According to ML-r²SCAN+rVV10, C$_{20}$H$_{15}$FBa$_{2}$O$_{2}$ in P-1 has a formation energy from the elements of -0.4 eV per atom.